Estimated by a model fitted to DFT

estimated HSE06 hybrid DFT run on C (space group Fd-3m), Mo on C's site next to interstitial Be (remark: shallow levels aren't counted) finished: (+1/0) donor level above the valence band = 3.32 eV
ML-HSE06 hybrid DFT run on bixbyite In2O3 (space group Ia-3), Re on In's site next to S on O's site (remark: shallow levels aren't counted) finished: (+6/+4) transition level above the valence band = 0.57 eV
ML-HSE06 hybrid DFT run on ordered Hf0.5Zr0.5O2 (space group Pc), Mn_Zr–Vac_Hf pair, alloy with ordered site occupancy (remark: shallow levels aren't counted) finished: (0/-1) acceptor level above the valence band = 1.52 eV
ML-predicted HSE06 hybrid DFT run on β-Si3N4 (space group P6_3/m), complex of a tin substitutional on silicon and an interstitial vanadium atom (remark: shallow levels aren't counted) finished: (+2/+1) double donor level above the valence band = 2.1 eV
ML-HSE06 hybrid DFT run on baddeleyite-type HfO2, Mn_Hf–P_O pair (remark: shallow levels aren't counted) finished: (+3/+2) triple donor level above the valence band = 2.19 eV
ML-HSE06 hybrid DFT run on InGaZnO4 (space group P2/m), Ge_Ga–Zn_Ga pair, alloy with ordered site occupancy (remark: shallow levels aren't counted) finished: (+1/0) donor level above the valence band = 0.24 eV
ML-HSE06 hybrid DFT run on GaN, Si_Ga–C_i pair (remark: shallow levels aren't counted) finished: (+3/+2) triple donor level above the valence band = 0.56 eV
ML-estimated HSE06 hybrid DFT run on AlN, Mn_Al–Sc_Al pair (remark: shallow levels aren't counted) finished: (0/-1) acceptor level above the valence band = 2.34 eV